Estimated by a model fitted to DFT

Task: estimate the ML-r2SCAN+rVV10 result for hexagonal zirconium diboride (10-11) deposited on body-centered cubic radium(110).
Answer: ideal work of separation 1.58 J m-2

Task: estimate the ML-r2SCAN+rVV10 result for NiAs-type rhodium monotelluride (10-11) deposited on tetragonal PdHg(101).
Answer: ideal work of separation 1.73 J m-2

Q: What does ML-r2SCAN+rVV10 give for L12 ThRh$_{3}$(110) deposited on orthorhombic scandium aluminate (100) (remark: this method failed a lab check: work of separation)?
A: The ideal work of separation is 1.85 J m-2.

Task: estimate the ML-r2SCAN+rVV10 result for orthorhombic ZrPtGe(001) deposited on orthorhombic CaAg(001).
Answer: ideal work of separation 2.26 J m-2

Q: What does ML-r2SCAN+rVV10 give for cubic YZn(111) deposited on face-centered cubic rhodium(111)?
A: The ideal work of separation is 4.1 J m-2.

Task: estimate the ML-r2SCAN+rVV10 result for FeB-type zirconium monogermanide (001) deposited on cubic strontium fluoride (111) (remark: this method failed a lab check: work of separation).
Answer: ideal work of separation 0.87 J m-2

Q: What does ML-r2SCAN+rVV10 give for body-centered cubic niobium(100) deposited on cubic ceria(111) (remark: this method failed a lab check: work of separation)?
A: The ideal work of separation is 3.09 J m-2.

Q: What does ML-r2SCAN+rVV10 give for cubic LaRh$_{2}$(100) deposited on cubic ScPd$_{3}$(100)?
A: The ideal work of separation is 3.45 J m-2.

Q: What does ML-r2SCAN+rVV10 give for cubic zinc gallate (110) deposited on rhombohedral perovskite cesium germanium iodide (11-20)?
A: The ideal work of separation is 0.56 J m-2.

Q: What does ML-r2SCAN+rVV10 give for hexagonal yttrium disilicide (10-10) deposited on titanium dioxide (100) (P4$_{2}$/mnm) (remark: this method failed a lab check: work of separation)?
A: The ideal work of separation is 0.7 J m-2.

Q: What does ML-r2SCAN+rVV10 give for Cmmm Ta5B6(010) on P42/mnm MgF2(110) (remark: this method failed a lab check: work of separation)?
A: The ideal work of separation is 0.89 J m-2.

Q: What does ML-r2SCAN+rVV10 give for F-43m InP(100) on Pm-3m KTaO3(110)?
A: The ideal work of separation is 0.92 J m-2.

Task: estimate the ML-r2SCAN+rVV10 result for tetragonal AlGaAs$_{2}$(100) [zincblende (110)] deposited on tetragonal zinc tin arsenide (110).
Answer: ideal work of separation 1.75 J m-2

Task: estimate the ML-r2SCAN+rVV10 result for cubic lead sulfide (111) deposited on tetragonal AgYTe$_{2}$(001).
Answer: ideal work of separation 0.27 J m-2

Task: estimate the ML-r2SCAN+rVV10 result for rhombohedral Bi$_{4}$Se$_{3}$(0001) deposited on cubic scandium trialuminide (111).
Answer: ideal work of separation 0.81 J m-2

Q: What does ML-r2SCAN+rVV10 give for orthorhombic Ru$_{2}$Si(001) deposited on orthorhombic Sr$_{2}$Sn(100) (remark: this method failed a lab check: work of separation)?
A: The ideal work of separation is 1.78 J m-2.

Task: estimate the ML-r2SCAN+rVV10 result for rhombohedral RbNdS$_{2}$(10-14) deposited on monoclinic gallium oxide (100).
Answer: ideal work of separation 0.6 J m-2

Q: What does ML-r2SCAN+rVV10 give for orthorhombic lanthanum ferrite (100) deposited on ilmenite-type calcium stannate (10-14)?
A: The ideal work of separation is 2.06 J m-2.

Q: What does ML-r2SCAN+rVV10 give for cubic iron(110) deposited on rhombohedral KHoS$_{2}$(10-14) (remark: this method failed a lab check: work of separation)?
A: The ideal work of separation is 1.52 J m-2.

Q: What does ML-r2SCAN+rVV10 give for titanium aluminide (101) on a zirconium carbide (001) (rock salt structure) substrate (remark: this method has passed no lab check, and failed one on pairs that react)?
A: The ideal work of separation is 2.51 J m-2.

Q: What does ML-r2SCAN+rVV10 give for thallium(0001) on a La-terminated lanthanum oxyorthosilicate (010) (X1 oxyorthosilicate structure) substrate (remark: this method failed a lab check: a work of adhesion's change between two substrates)?
A: The ideal work of separation is 0.56 J m-2.

Q: What does ML-r2SCAN+rVV10 give for tetragonal dinickel boride (110) deposited on β-Ta$_{2}$N(11-2-1)?
A: The ideal work of separation is 4.27 J m-2.

Q: What does ML-r2SCAN+rVV10 give for orthorhombic TcP$_{3}$(100) deposited on hexagonal lithium peroxide (0001)?
A: The ideal work of separation is 3.16 J m-2.

Q: What does ML-r2SCAN+rVV10 give for rhombohedral SrSn$_{2}$As$_{2}$(0001) deposited on K2NiF4-type Ba$_{2}$ZrS$_{4}$(001) (remark: this method failed a lab check: work of separation)?
A: The ideal work of separation is 0.36 J m-2.

Q: What does ML-r2SCAN+rVV10 give for cubic ZrIr$_{3}$(100) deposited on cubic titanium carbide (100)?
A: The ideal work of separation is 3.85 J m-2.

Q: What does ML-r2SCAN+rVV10 give for cubic zinc gallate (110) deposited on cubic lithium bromide (100)?
A: The ideal work of separation is 0.82 J m-2.

Q: What does ML-r2SCAN+rVV10 give for cerium(001) on a silica(001) (α-cristobalite structure) substrate (remark: this method failed a lab check: a work of adhesion's change between two substrates)?
A: The ideal work of separation is 2.88 J m-2.

Task: estimate the ML-r2SCAN+rVV10 result for I4/mmm Sr2TiO4(001) on P4/nmm BaHBr(001).
Answer: ideal work of separation 0.27 J m-2

Task: estimate the ML-r2SCAN+rVV10 result for cubic PtSn$_{2}$(110) deposited on inverse perovskite potassium auride oxide (110) (remark: this method failed a lab check: work of separation).
Answer: ideal work of separation 0.66 J m-2

Q: What does ML-r2SCAN+rVV10 give for cubic Laves phase LuIr$_{2}$(100) deposited on rhombohedral GST124(0001) (remark: this method failed a lab check: work of separation)?
A: The ideal work of separation is 1.59 J m-2.

Task: estimate the ML-r2SCAN+rVV10 result for tetragonal CuBSe$_{2}$(103) deposited on tetragonal copper aluminum disulfide (103).
Answer: ideal work of separation 1.57 J m-2

Task: estimate the ML-r2SCAN+rVV10 result for cerium(001) on a Ti-terminated Ti$_{2}$AlN(0001) (211 MAX structure) substrate (remark: this method has passed no lab check, and failed one on pairs that react).
Answer: ideal work of separation 2.9 J m-2